Estimated by a model fitted to DFT

film of Re(0001) on KNdS2(0001) by estimated r²SCAN+rVV10 (remark: this method failed a lab check: work of separation) -> work of separation W_sep 0.5 J m⁻²
film of In(101) on TaNi2(110) by estimated r²SCAN+rVV10 -> work of separation W_sep 2.6 J m⁻²
film of AlB2(10-12) on ZrRh3(100) by estimated r²SCAN+rVV10 -> work of separation W_sep 4.9 J m⁻²
film of HfSiS(001) on orthorhombic SrZrO3(010) by estimated r²SCAN+rVV10 (remark: this method failed a lab check: work of separation) -> work of separation W_sep 0.8 J m⁻²
Immm Na2PtO2(001) on Fd-3m MgAl2O4(110) by estimated r²SCAN+rVV10 -> work of separation W_sep 1.3 J m⁻²
film of Fe2O3(10-11) on Ca2Ge(001) by estimated r²SCAN+rVV10 -> work of separation W_sep 2.6 J m⁻²
P6322 Ni3N(0001) on P4/mmm FePt(001) by estimated r²SCAN+rVV10 -> work of separation W_sep 4.6 J m⁻²
film of NdGa2(0001) on TmTl(100) by estimated r²SCAN+rVV10 -> work of separation W_sep 2.6 J m⁻²
film of PdCoO2(0001) on VIr3(111) by estimated r²SCAN+rVV10 -> work of separation W_sep 5.7 J m⁻²
Ta2O5(100) (B-type pentoxide type) covered by CuAu(101) by estimated r²SCAN+rVV10 (remark: this method failed a lab check: a work of adhesion's change between two substrates) -> work of separation W_sep 0.8 J m⁻²
film of Cr3C2(100) on ThTe(110) by estimated r²SCAN+rVV10 -> work of separation W_sep 3.5 J m⁻²
film of bcc W(111) on NiPS3(001) by estimated r²SCAN+rVV10 (remark: this method failed a lab check: work of separation) -> work of separation W_sep 2.6 J m⁻²